- Ru2Ta5 in R-3m: ML-r2SCAN meta-GGA θD 338 K
- BFe4Pu in P6/mmm: ML-r2SCAN meta-GGA stiffness matrix element C33 267 GPa
- CdLi2O47Sc2Zr22 in P-1, T/K = 300: ML-r2SCAN meta-GGA upper cut-off frequency enclosing 90% of the integrated spectral thermal conductivity κ(ω) 183 1/cm
- O6Si2Zr in P-31m, (10-11)-oriented surface: ML-r2SCAN meta-GGA ESS − EV (filled surface states) 0.538 eV
- Fe2InSbTi2 in I-42d, T/K = 300: ML-r2SCAN meta-GGA median mean free path of heat-carrying phonons 66 nm
- Au3FeZn2 in Cmmm: ML-r2SCAN meta-GGA λ × ρ0 14.0 ×10⁻¹⁶ Ω m²
- Mg9NiSn2Sr in P-4: ML-r2SCAN meta-GGA unscreened Drude plasma frequency ħω_p 3.22 eV
- GePa3 in P42/n: ML-r2SCAN meta-GGA total solar absorptance of an opaque surface 32.6 %
- BaCuGa5N2P4 in C2/c: ML-HSE06 hybrid DFT estimated min. direct gap (incl. SOC) 1.23 eV
- F8GeZn2 in C2/m: ML-r2SCAN+rVV10 cohesive energy with SOC 3.92 eV atom⁻¹
- AlIn7P8 in F-43m, Mg(In) defect, under the most favorable growth conditions for the defect: ML-r2SCAN+rVV10 with HSE06 band edges (remark: further charges may be stable) formation energy in the +2 charge state with the Fermi level at the valence band maximum 1.78 eV
- Co3CrGa12Sc14 in P63/mmc: ML-r2SCAN meta-GGA D(EF) 0.422 per eV per atom
- C4HN5 in P21/c: ML-r2SCAN+rVV10 shifted to the HSE06 gap optical birefringence at 589 nm 0.45
- Ba2GeSi in Cmcm: ML-r2SCAN+rVV10 volume per atom 32.5 Å³/atom
- N2S3Y4 in C2/m: ML-r2SCAN meta-GGA θD (from mean phonon frequency) 495 K
- amorphous Hf80Ge12Cr4Zr4 oxide: ML-r2SCAN with HSE06's shift (remark: a learned potential made the glass; this method failed a lab check) refractive index at 633 nm 2.059
- HfNbZn17 in R3m: ML-r2SCAN meta-GGA C_abs/V of a small sphere in water (400–700 nm) 9.2 μm²/μm³
- K3Na6Sr4B3Se3S10 in C2/c: ML-r2SCAN+SOC spin-orbit-induced spin splitting in the conduction band 0.0 meV
- Cr4VW3 in P4/mmm: ML-r2SCAN meta-GGA stiffness matrix element C66 105.3 GPa
- CaSr2Zn in P4/mmm: ML-r2SCAN meta-GGA intensity reflection coefficient at 550 nm 64.7 %
- CoMg6NiO8 in P4/mmm: ML-r2SCAN+U energy gain of the FM state over the most stable alternative spin configuration -95 meV per magnetic atom
- ScHfAuNi in P3m1: ML-r2SCAN meta-GGA R at the reflectance dip 41.1 %
- BaBeSb in P-3m1: ML-r2SCAN+rVV10 D(EF) 0.441 per eV per atom
- Cs2SnCl6(110) [Fm-3m]/BaTiO3(110) [P4mm] junction: ML-r2SCAN+rVV10 minimum distance across the interface d_min 2.80 Å